Machine-learning estimates (not calculations):

crystal & method & remark & result \\
\hline
P42/mnm TaO2(100) on R-3c AlF3(01-12), fit 2 & ML-r2SCAN+rVV10 with HSE06 band edges & this method failed a lab check & Schottky barrier to the conduction band 3.65 eV \\
melt-quenched amorphous TiN (atomic ratio Ti:N = 63:37) & ML-r²SCAN & a learned potential made the glass & mass per unit volume 4.74 g/cm³ \\